Rough figures, taken from calculations and perturbed at random

Within approximate HSE06, the Sc_Hf-H_i complex in o-HfO2 [Pca21] is found to have a fixed-charge binding energy (q = 0) of 0.18 eV.
Substitutional fluorine on the oxygen sublattice next to lanthanum replacing a hafnium atom in HfZrO4 [Pc] (an ordered alloy) was studied in approximate HSE06, where its ε(0/-1) above the valence band maximum equals 5.48 eV.
Substitutional N on the O site directly beside Mg substituting for Cu in cuprite (Cu2O) was studied in approximate HSE06 (remark: Mg_Cu–N_O(+1) has rearranged away from the named sites; Mg_Cu–N_O(0) has rearranged away from the named sites), where its thermodynamic charge transition level (+1/0) from the valence band equals 0.25 eV.
La on Al's site in alpha-Al2O3 was studied in approximate HSE06, where its ε(+2/+1) − E_V equals 0.3 eV.
A missing Ge atom beside As substituting for Si in SiGe, ordered as zinc blende (the real alloy is random) was studied in approximate HSE06 (remark: As_Si–v_Ge(-2) can rearrange into a lower defect; As_Si–v_Ge(-3) can rearrange into a lower defect; at or just beyond a band edge in HSE06), where its transition level below conduction band (-2/-3) equals 0.24 eV.
O_int carrying total charge 0 in MoS2 [P63/mmc] (bulk 2H) was studied in approximate HSE06, where its migration barrier (within the (0 0 1) plane) equals 1.91 eV.
The Ga monovacancy as a nearest neighbour of Al occupying one Ga site in wurtzite GaN was studied in approximate HSE06, where its position of the 0/-1 level above the VBM equals 1.59 eV.
A single C vacancy immediately neighbouring Sc substituting for Si in 4H-SiC was studied in approximate HSE06, where its 0/-1 level relative to the VBM equals 2.11 eV.
A complex of N on the O site and Y on the Ge site in quartz-type GeO2 was studied in approximate HSE06 (remark: N_O–Y_Ge can rearrange into a lower defect), where its -1/-2 level, VBM-referenced equals 3.83 eV.
Within approximate HSE06, the Ga monovacancy adjacent to Te at a site normally held by As in zinc-blende GaAs is found to have a -1/-2 thermodynamic level below the CBM of 0.7 eV.
Within approximate HSE06, interstitial H in baddeleyite (ZrO2) is found to have a +1/-1 ionization level above the VBM of 4.2 eV.
Interstitial Hf atoms carrying total charge +4 in InP [F-43m] (zinc-blende) was studied in approximate r2SCAN, where its migration energy (in all three dimensions) equals 2.7 eV.
Within approximate r2SCAN, Cd_Ca with a neighbouring V_Ca carrying total charge -2 in fluorite CaF2 is found to have a long-range migration barrier (in all three dimensions) of 2.12 eV.
Within approximate r2SCAN, H in interstitial configuration in the +1 charge state in GaSb [F-43m] (zinc-blende) is found to have a migration enthalpy (in all three dimensions) of 0.63 eV.
The -1 state of Cl_i in MgO [Fm-3m] (rock-salt) was studied in approximate r2SCAN, where its migration barrier (in all three dimensions) equals 1.12 eV.
Ge on the Al sublattice as a nearest neighbour of a vacancy left by a missing Al atom in wurtzite AlN was studied in approximate HSE06 (remark: v_Al can rearrange into a lower defect), where its binding energy (positive if they attract) (Ge_Al(+1) + v_Al(0) → Ge_Al–v_Al(+1)) equals 0.59 eV.